compound  symmetry  functional  electron polaron binding [meV]
Cs$_{2}$Ag$_{2}$CrSe$_{4}$  P4$_{2}$/mcm  ML-r2SCAN+rVV10 and r2SCAN  29